Every entry in this file is a machine-learned estimate of what the listed functional would return, not a calculated or measured result. Some random noise has been added.

Estimated minimum segregation energy (interface minus semiconductor interior, at the most favourable site) for vanadium at an interstitial site in the interfacial region of PdSn3/Si(110) (remark: an idealized interface) (estimated r2SCAN): -1.4 eV.
Estimated r2SCAN puts the bulk-to-interface transfer energy (dopant energy at the best interface site minus that in the semiconductor) for O at an interstitial site placed at the YSb-on-Ge(001) interface (remark: an idealized interface) at -2.60 eV.
The estimated r2SCAN value of the energy of segregation (dopant at the optimal interface site minus dopant in the semiconductor) for the B_i defect sitting between the amorphous Si0.6Ca0.4O1.16N0.29 film and the SiGe(001) surface (remark: an idealized interface; a learned potential made the glass) is about -0.9 eV.
The short answer is that the estimated r2SCAN segregation energy (negative when the best interface site is more stable than a site inside the semiconductor) for an extra Pd atom between lattice sites in the interfacial region of Gd3Si5/Si(110) (remark: an idealized interface) is -2.5 eV.
Estimated r2SCAN predicts the energy of segregation (dopant at the optimal interface site minus dopant in the semiconductor) for substitutional Ga at the interface that Si(001) forms with Rh2Ge (Co2Si type) (remark: an idealized interface) to be -1.00 eV.
The predicted solute segregation energy (energy with the dopant at its preferred interface site less that with it in the semiconductor) for a single H interstitial where HfSn meets Ge(001) (remark: an idealized interface), using estimated r2SCAN, is about -2.2 eV.
The short answer is that the estimated r2SCAN interface segregation energy (lowest-energy interface site minus semiconductor bulk site) for the RhSi/Si(001) interface with Ga on a host lattice site (remark: an idealized interface) is -0.7 eV.
For a system consisting of the Li interstitial at an interface site in the CrGe (FeSi type)/Si(111) stack (remark: an idealized interface), the estimated r2SCAN best-site segregation energy is 0.1 eV.
Our estimated r2SCAN estimate of the dopant segregation energy for one S atom in an interstitial position at the Fe (bcc)/Ge(110) interface (remark: an idealized interface) is -3.4 eV.
For the Tm/SiGe(110) heterointerface hosting one H atom in an interstitial position (remark: an idealized interface), estimated r2SCAN gives the segregation energy per dopant atom as -2.11 eV.
If you need the interfacial segregation energy for the Se-on-Si substitution at an interface site in the MoNi4/Si(111) stack (remark: an idealized interface), estimated r2SCAN gives about -2.1 eV.
If estimated r2SCAN is used for Ca5Ge3 on SiGe(001) with the B_i defect at the interface (remark: an idealized interface), the resulting segregation energy (energy change on moving the dopant from inside the semiconductor to its most stable interface site) is -3.13 eV.
Estimated r2SCAN | the O interstitial at the buried interface of Li (bcc)-covered Ge(001) (remark: an idealized interface) | segregation energy (best interface site versus semiconductor bulk, negative values favour pile-up) | -3.4 eV
Result for an interstitial Ru atom at the Si(111) face beneath a layer of CuAl (remark: an idealized interface), estimated r2SCAN level, dopant segregation energy (positive if the dopant prefers the semiconductor interior to every interface site): -2.3 eV.
